Provenance: each value below was estimated by a machine-learned model emulating the named method, and none was calculated or measured. Some random noise has been added.

[ML-r2SCAN] The relaxed work of adhesion for Sn(100) on Ta2O5(100) (B-type pentoxide structure) with N at 1 monolayer coverage between them (remark: not checked against measurements) is 0.34 J/m2.
Method: ML-HSE06; property: neutral complex binding energy; structure: interstitial B and the Re_Ge substitutional defect side by side in germanium; value: 2.3 eV.
The ML-r2SCAN functional places the work of separation (relaxed separated slabs minus the joined interface, per unit area, with the impurity on its preferred side) for the Cu(111)/RuO2(110) (rutile structure) interface with N at an areal density of 8.9 nm^-2 (remark: not checked against measurements) at 0.6 J/m2.
The ML-r2SCAN result for the segregation energy per dopant atom of Sb at a site normally held by Si at the Si(001) face beneath a layer of BaGe (relaxed from COD 2311050) (remark: an idealized interface) is -1.17 eV.
Property: pair binding energy (neutral charge states, negative if unbound); system: substitutional O on the Si site directly beside one Au atom in an interstitial position in Si (Fd-3m); ML-HSE06 value: 2.4 eV.
For one vanadium atom in an interstitial position immediately neighbouring the Li_La substitutional defect in hexagonal La2O3 (remark: all defects neutral), the binding energy expected from ML-HSE06 is 5.9 eV.
What does ML-r2SCAN give for the bulk-to-interface segregation energy of the amorphous Hf0.6Mg0.4O1.6/Si(001) heterointerface hosting the Mo interstitial (remark: an idealized interface; a learned potential made the glass)? -0.2 eV.
With ML-HSE06, the neutral-state binding energy for an extra Cu atom between lattice sites paired with Y at a site normally held by Ge at nearest-neighbour distance in germanium is 2.9 eV.
Method: ML-r2SCAN; property: bulk-to-interface segregation energy; structure: a single Co interstitial located at the Si(001)/Re2P boundary (remark: an idealized interface); value: -2.1 eV.
As for interstitial Pd as a nearest neighbour of Au on the Si sublattice in silicon, the association energy (energy released on pairing, with all species neutral) with ML-HSE06 comes out at about 1.4 eV.
Our ML-HSE06 estimate of the pair stabilization energy (energy saved by combining two neutral defects into a neutral complex) for substitutional Al on the Si site and Li substituting for Si on neighbouring sites in SiGe, ordered as zinc blende (the real alloy is random) is about 0.6 eV.
The table lists the ML-r2SCAN energy of segregation (dopant at the optimal interface site minus dopant in the semiconductor) for the Sc_i defect at the interface that SiGe(001) forms with V3Si (A15) (remark: an idealized interface) as -2.17 eV.
For Sn occupying one Si site at the interface of Pb (fcc) on Si(111) (remark: an idealized interface), ML-r2SCAN gives the interface segregation energy (lowest-energy interface site minus semiconductor bulk site) as -0.37 eV.
Evaluating the interface segregation energy (lowest-energy interface site minus semiconductor bulk site) for an interface between ZrGe and Si(001) containing Ag at an interstitial site (remark: an idealized interface) with ML-r2SCAN gives about -3.04 eV.
According to ML-HSE06, the pair binding energy (neutral charge states, negative if unbound) for one F atom in an interstitial position immediately neighbouring a single Zn interstitial in Si (Fd-3m) equals 0.78 eV.
